A fitted model's guesses for real and hypothetical materials (not first-principles results):

Ba(OCN)2 (C2/c)
functional: ML-r2SCAN
max. phononic bandgap width: 311 cm^-1

β-Ti(H2PO4)(PO4)
functional: ML-r2SCAN+rVV10
max. phononic bandgap width: 2070 cm^-1

BaLa2CoTe5 (I4/mcm, #140)
functional: ML-r2SCAN
max. phononic bandgap width: 31 cm^-1

CrAlSe2 (R3m, #160)
functional: ML-r2SCAN
max. phononic bandgap width: 39 cm^-1

Ca2W3S8 (P-1, #2)
functional: ML-r2SCAN+U
max. phononic bandgap width: 20 cm^-1

BaGa2Se4 (I422)
functional: ML-r2SCAN+rVV10
max. phononic bandgap width: 18 cm^-1

YCoO3 (R-3, #148)
functional: ML-r2SCAN+U
max. phononic bandgap width: 19 cm^-1

Lu4C3 (I-43d, #220)
functional: ML-r2SCAN
max. phononic bandgap width: 142 cm^-1

Na5AuCl8 (I-4, #82)
functional: ML-r2SCAN
max. phononic bandgap width: 26 cm^-1

CuB2N2H11 (P21/c, #14)
functional: ML-r2SCAN+rVV10
max. phononic bandgap width: 1072 cm^-1

NaVO2 (C2/m, #12)
functional: ML-r2SCAN+U
max. phononic bandgap width: 0 cm^-1

NPtIn (Pnma, #62)
functional: ML-r2SCAN
max. phononic bandgap width: 421 cm^-1

Ag2AlSi3O8(OH) (P-1, #2)
functional: ML-r2SCAN
max. phononic bandgap width: 1845 cm^-1

Gd3CdAlS7 (P63, #173)
functional: ML-r2SCAN
max. phononic bandgap width: 74 cm^-1

SrAsF5 (Pbcm)
functional: ML-r2SCAN
max. phononic bandgap width: 34 cm^-1

Gd(OH)2I (Pnma)
functional: ML-r2SCAN
max. phononic bandgap width: 2641 cm^-1

SrMn3S4 (Pm, #6)
functional: ML-r2SCAN
max. phononic bandgap width: 11 cm^-1

Mn3Ni20P6 (Fm-3m, #225)
functional: ML-r2SCAN
max. phononic bandgap width: 74 cm^-1

C14H16O4S (P-1, #2)
functional: ML-r2SCAN+rVV10
max. phononic bandgap width: 1287 cm^-1

Ba2Sr7Ca8Sn7P2N14 (P-1, #2)
functional: ML-r2SCAN+rVV10
max. phononic bandgap width: 53 cm^-1

BiAlH6 (R-3, #148)
functional: ML-r2SCAN
max. phononic bandgap width: 521 cm^-1

BaCrWAu3S7 (P1)
functional: ML-r2SCAN
max. phononic bandgap width: 53 cm^-1

Mn2VSe6 (C2/m, #12)
functional: ML-r2SCAN+rVV10
max. phononic bandgap width: 9 cm^-1

LaGaTeO6 (P-31c, #163)
functional: ML-r2SCAN
max. phononic bandgap width: 41 cm^-1